Hg₀.₁₂₅Mg₀.₈₇₅Te/Hg₀.₂₅Mg₀.₇₅Se heterojunction, (110) orientation, at the in-plane lattice constant of MgTe by ML-HSE06+SOC (remark: this method failed a lab check) -> valence-band offset (Hg₀.₁₂₅Mg₀.₈₇₅Te minus Hg₀.₂₅Mg₀.₇₅Se) 0.35 eV